Values estimated by a neural network for known or invented materials:

According to ML-r2SCAN meta-GGA, FeMnTaSc2O8 in Cmc2_1 has a mean κ_lat at room temperature with no phonon–isotope scattering (r2SCAN phonon BTE) of 4.1 W/m·K.
At the ML-r2SCAN meta-GGA level, Si2IBrCl4 in Cc (temperature: 300) shows a mean κ_lat at room temperature with no phonon–isotope scattering (r2SCAN phonon BTE) of 0.40 W/m·K.
At the ML-r2SCAN meta-GGA level, SnBeAs2 in I-42d shows a mean κ_lat at room temperature with no phonon–isotope scattering (r2SCAN phonon BTE) of 27.1 W/m·K.
At the ML-r2SCAN meta-GGA level, Al3Sc3Sr3N8 in P1 (at 300 K) shows a κL (isotopically pure) of 5.5 W/m·K.
According to ML-r2SCAN+rVV10, GaMn2AgTe4 in I-42m (at 300 K) has a κL (isotopically pure) of 2.37 W/m·K.
According to ML-r2SCAN meta-GGA, SiHg2GeSbP3 in Fmm2 (at 300 K) has a κL (isotopically pure) of 1.01 W/m·K.
At the ML-r2SCAN meta-GGA level, Nb2ZrZnO8 in P2/c (at 300 K) shows a κL (isotopically pure) of 3.00 W/m·K.
At the ML-r2SCAN meta-GGA level, VTiAgO5 in C2/m shows a mean κ_lat at room temperature with no phonon–isotope scattering (r2SCAN phonon BTE) of 1.72 W/m·K.
At the ML-r2SCAN meta-GGA level, Bi4Cd2Zr2HfO14 in C2/c (at 300 K) shows a κL (isotopically pure) of 1.38 W/m·K.
According to ML-r2SCAN meta-GGA, barium hexafluoroplumbate (BaPbF6) in R-3 (at 300 K) has a κL (isotopically pure) of 1.43 W/m·K.
According to ML-r2SCAN+rVV10, Sr4SiP4 in P-43n (at 300 K) has a κL (isotopically pure) of 3.7 W/m·K.
According to ML-r2SCAN+rVV10, NaLi2TaTe3S in R3m (at 300 K) has a κL (isotopically pure) of 1.02 W/m·K.
At the ML-r2SCAN meta-GGA level, Th2AsON in P3m1 (at 300 K) shows a κL (isotopically pure) of 11.3 W/m·K.
At the ML-r2SCAN+rVV10 level, In2Mg3Te6 in P6_1 (temperature: 300) shows a mean κ_lat at room temperature with no phonon–isotope scattering (r2SCAN phonon BTE) of 1.78 W/m·K.
According to ML-r2SCAN meta-GGA, TaLa3Ba3Si2O14 in P321 (at 300 K) has a κL (isotopically pure) of 1.61 W/m·K.
At the ML-r2SCAN meta-GGA level, Zr2AlF11 in Ibam (at 300 K) shows a κL (isotopically pure) of 2.01 W/m·K.
According to ML-r2SCAN meta-GGA, CdCa3O4 in Pmn2_1 (at 300 K) has a κL (isotopically pure) of 12.3 W/m·K.
At the ML-r2SCAN+rVV10 level, GaInZn4Si2Te2S2 in P-1 (temperature: 300) shows a mean κ_lat at room temperature with no phonon–isotope scattering (r2SCAN phonon BTE) of 4.6 W/m·K.
According to ML-r2SCAN meta-GGA, MoNpNa8N7 in P4_2/nmc (at 300 K) has a κL (isotopically pure) of 3.14 W/m·K.
According to ML-r2SCAN meta-GGA, tricalcium tungstate (Ca3WO6) in R3 (at 300 K) has a κL (isotopically pure) of 5.5 W/m·K.
At the ML-r2SCAN+rVV10 level, HfP2S7 in Fddd (at 300 K) shows a κL (isotopically pure) of 2.00 W/m·K.
According to ML-r2SCAN meta-GGA, ZnGa2GeN4 in I-42m has a mean κ_lat at room temperature with no phonon–isotope scattering (r2SCAN phonon BTE) of 103 W/m·K.
According to ML-r2SCAN+rVV10, tin selenide (SnSe) in Pnma has a mean κ_lat at room temperature with no phonon–isotope scattering (r2SCAN phonon BTE) of 1.92 W/m·K.
At the ML-r2SCAN meta-GGA level, Ta4Ra5O15 in P-1 shows a mean κ_lat at room temperature with no phonon–isotope scattering (r2SCAN phonon BTE) of 1.91 W/m·K.